Estimated by a model fitted to DFT

Formula & Method & Work of separation [J/m²] \\
\hline
tetragonal ZrAl$_3$ (001) on a tetragonal Sn (100) substrate & estimated r²SCAN+rVV10 & 1.78 \\
hexagonal MoS$_2$ (0001) on a trigonal Ge$_2$Sb$_2$Te$_5$ (0001) substrate & estimated r²SCAN+rVV10 & 0.28 \\